formula; space group; functional; LSPR quality factor −ε′/ε″ (λ = 633 nm)
palladium tin antimonide (Pd7SnSb2); I4/mmm; ML-r²SCAN; 0.57
Sc-Pt-Au-Al compound Sc2PtAu3Al4; P-4m2; ML-r²SCAN; 0.27
Nb-Ga-Sc compound NbGa2Sc; Cmcm; ML-r²SCAN; 0.00
Y2Ir3AuGa4; P-4m2; ML-r²SCAN; 0.24
Ag13Sn8Au17; Cmmm; ML-r²SCAN; 1.34
TiPt5Zn2; P4/mmm; ML-r²SCAN; 0.00
Zn-Mg-Ga compound ZnMg4Ga2; P42/mnm; ML-r²SCAN; 0.81
Cu-Zn-Ga compound CuZnGa2; R-3m; ML-r²SCAN; 0.84
Ge2Te14Mo3Pd7Au7; Cm; ML-r²SCAN; 0.01
Sc-Zn-Pt-Au compound Sc11ZnPt7Au2; P422; ML-r²SCAN; 0.73
La3Mg9Ti4Ga2Sn6; I4/mmm; ML-r²SCAN; 0.01
Pd-Pt-Sn compound Pd3Pt2Sn2; I-43m; ML-r²SCAN; 0.37
Sr-Y-Al-Cu compound SrYAl3Cu; Fmmm; ML-r²SCAN; 0.22
MgScCu3; Cmcm; ML-r²SCAN; 1.12
palladium tin arsenide (Pd4SnAs2); P4/mmm; ML-r²SCAN; 0.55
CaCo2ZnC2; P-3m1; ML-r²SCAN; 0.02
Rh2CoIn; I4/mmm; ML-r²SCAN; 0.07
YAlIn6; P4/mmm; ML-r²SCAN; 1.27
palladium gallium antimonide (Pd9Ga2Sb); P4/mmm; ML-r²SCAN; 0.19
VMn2Rh3; Pmmm; ML-r²SCAN; 0.08
Sn4Si2Al3; C2/m; ML-r²SCAN; 0.14
Hf2Rh3; C2/m; ML-r²SCAN; 0.00
Mg-Zn compound MgZn5; P-62m; ML-r²SCAN; 0.48
Ti4NbSi3IrPt3; P312; ML-r²SCAN; 0.00